According to ML-r2SCAN+rVV10 with HSE06 band edges, the CaI₂(0001)/AlGa₃N₄(010) [wurtzite (11-20)] heterointerface has a valence band offset of CaI₂ with respect to AlGa₃N₄ of -0.61 eV. At the ML-r2SCAN+rVV10 with HSE06 band edges level, the BeO(11-20)/Ca₂AsI(10-14) heterointerface shows a valence band offset of BeO with respect to Ca₂AsI of -4.43 eV. At the ML-r2SCAN+rVV10 with HSE06 band edges level, the PbZrO₃(001)/Si(100) heterointerface, lattice match 2 shows a valence band offset of PbZrO₃ with respect to Si of -2.49 eV. At the ML-r2SCAN+rVV10 with HSE06 band edges level, Fm-3m PbTe(100) on C2221 Y3TaO7(110) shows a valence band offset of PbTe with respect to Y₃TaO₇ of 2.87 eV. According to ML-r2SCAN+rVV10 with HSE06 band edges, the Ca₃SiO(110)/CdP₂(100) heterointerface has a valence band offset of Ca₃SiO with respect to CdP₂ of 1.49 eV. According to ML-r2SCAN+rVV10 with HSE06 band edges, the CdF₂(111)/BaSiF₆(10-10) heterointerface has a valence band offset of CdF₂ with respect to BaSiF₆ of 0.91 eV. According to ML-r2SCAN+rVV10 with HSE06 band edges, the ZrSe₃(001)/Na₃As(10-10) heterointerface, lattice match 2 has a valence band offset of ZrSe₃ with respect to Na₃As of -0.42 eV. At the ML-r2SCAN+rVV10 with HSE06 band edges level, the t-HfO₂(001)/CuAlTe₂(110) heterointerface shows a valence band offset of HfO₂ with respect to CuAlTe₂ of -4.12 eV. At the ML-r2SCAN+rVV10 with HSE06 band edges level, the ZnGeN₂(100)/SnSe(100) (Pnma) heterointerface shows a valence band offset of ZnGeN₂ with respect to SnSe of -1.39 eV. According to ML-r2SCAN+rVV10 with HSE06 band edges, the Xe(100)/Bi₂GeTe₄(0001) heterointerface has a valence band offset of Xe with respect to Bi₂GeTe₄ of -3.01 eV. According to ML-r2SCAN+rVV10 with HSE06 band edges, the SrZn₂P₂(0001)/Se(10-10) heterointerface has a valence band offset of SrZn₂P₂ with respect to Se of 0.69 eV. At the ML-r2SCAN+rVV10 with HSE06 band edges level, Cmcm SnSe(010) on P-4m2 AlInAs2(100) [zincblende (110)], fit 2 shows a valence band offset of SnSe with respect to AlInAs₂ of 0.34 eV. According to ML-r2SCAN+rVV10 with HSE06 band edges, Amm2 BaTiO3(010) on R-3m CdCN2(01-12) has a valence band offset of BaTiO₃ with respect to CdCN₂ of -1.42 eV. At the ML-r2SCAN+rVV10 with HSE06 band edges level, the MgGeN₂(010)/K₃As(0001) heterointerface shows a valence band offset of MgGeN₂ with respect to K₃As of -2.19 eV. According to ML-r2SCAN+rVV10 with HSE06 band edges, the ZnSb₂O₆(101)/CaAl₄O₇(100) heterointerface has a valence band offset of ZnSb₂O₆ with respect to CaAl₄O₇ of -0.54 eV. At the ML-r2SCAN+rVV10 with HSE06 band edges level, the LaSb₅O₁₂(10-11)/t-ZrO₂(100) heterointerface shows a valence band offset of LaSb₅O₁₂ with respect to ZrO₂ of 0.02 eV. According to ML-r2SCAN+rVV10 with HSE06 band edges, the trigonal Si₃N₄(10-10)/CuInSe₂(110) heterointerface has a valence band offset of Si₃N₄ with respect to CuInSe₂ of -1.46 eV. According to ML-r2SCAN+rVV10 with HSE06 band edges, the Ca₂AsI(0001)/Sb₂S₃(100) heterointerface has a valence band offset of Ca₂AsI with respect to Sb₂S₃ of 0.70 eV. According to ML-r2SCAN+rVV10 with HSE06 band edges, P-3m1 HfSe2(0001) on R-3m MgCN2(01-12) has a valence band offset of HfSe₂ with respect to MgCN₂ of 0.20 eV. According to ML-r2SCAN+rVV10 with HSE06 band edges, the Ba₂SnO₄(001)/ScAlO₃(100) heterointerface has a valence band offset of Ba₂SnO₄ with respect to ScAlO₃ of 1.01 eV. According to ML-r2SCAN+rVV10 with HSE06 band edges, P-62m SrAs(10-10) on F-43m CdSe(110) has a valence band offset of SrAs with respect to CdSe of 1.18 eV. According to ML-r2SCAN+rVV10 with HSE06 band edges, the MoO₃(100)/cubic SrZrO₃(100) heterointerface has a valence band offset of MoO₃ with respect to SrZrO₃ of -2.03 eV. At the ML-r2SCAN+rVV10 with HSE06 band edges level, the BaO₂H₂(001)/SrCaGe(001) heterointerface shows a valence band offset of BaO₂H₂ with respect to SrCaGe of -4.81 eV. At the ML-r2SCAN+rVV10 with HSE06 band edges level, the BaHCl(101)/CaO₂(001) heterointerface shows a valence band offset of BaHCl with respect to CaO₂ of 0.55 eV. According to ML-r2SCAN+rVV10 with HSE06 band edges, the ε-GaSe(0001)/AlAs(100) heterointerface, lattice match 2 has a valence band offset of GaSe with respect to AlAs of -0.71 eV. At the ML-r2SCAN+rVV10 with HSE06 band edges level, R3m InSe(0001) on P63mc BeO(0001)A shows a valence band offset of InSe with respect to BeO of 2.40 eV. At the ML-r2SCAN+rVV10 with HSE06 band edges level, the cubic ZrO₂(111)/InP(111)A heterointerface, lattice match 3 shows a valence band offset of ZrO₂ with respect to InP of -3.12 eV. At the ML-r2SCAN+rVV10 with HSE06 band edges level, the FeAs₂(101)/La₂O₂S(0001) heterointerface shows a valence band offset of FeAs₂ with respect to La₂O₂S of 1.84 eV. At the ML-r2SCAN+rVV10 with HSE06 band edges level, the AlInN₂(100) [wurtzite (11-20)]/GdCuO₂(01-12) (R-3m) heterointerface (remark: 4f levels left out) shows a valence band offset of AlInN₂ with respect to GdCuO₂ of 0.04 eV. According to ML-r2SCAN+rVV10 with HSE06 band edges, the Ba₃In₂O₆(001)/BaGeF₆(01-12) heterointerface has a valence band offset of Ba₃In₂O₆ with respect to BaGeF₆ of 4.67 eV. At the ML-r2SCAN+rVV10 with HSE06 band edges level, the Ba₂SnO₄(001)/cubic C(100) heterointerface, lattice match 2 shows a valence band offset of Ba₂SnO₄ with respect to C of -0.37 eV. According to ML-r2SCAN+rVV10 with HSE06 band edges, the ZnCN₂(110)/SiC(110) (F-43m) heterointerface has a valence band offset of ZnCN₂ with respect to SiC of -0.99 eV.